Surrogate-model predictions

ML-predicted HSE06 predicts that N in place of one O atom beside Ba in place of one Zr atom in monoclinic ZrO2 (remark: shallow levels aren't counted) has a thermodynamic charge transition level (0/-1) from the valence band of 2.24 eV.
estimated HSE06 gives a single C vacancy immediately neighbouring Ta occupying one Si site in 4H-SiC a complex binding energy for total charge +1 of 2.29 eV.
ML-estimated HSE06 gives Fe_i(0) in HfO2 (monoclinic) a migration barrier of 2.35 eV.
surrogate r2SCAN predicts that P substituting O and migrating via a O vacancy, q = +1 in Al2O3 (space group R-3c) (corundum) has a kinetic barrier to long-range diffusion of 2.66 eV.
ML-HSE06 predicts that Au on Si's site next to interstitial N in silicon (remark: shallow levels aren't counted) has a 0/-1 level relative to the VBM of 0.73 eV.
surrogate HSE06 gives P in place of one Ga atom beside Hf on the Ga site in beta-Ga2O3 (space group C2/m) an energy gain upon Hf_Ga(+1) + P_Ga(0) → Hf_Ga–P_Ga(+1) of 0.36 eV.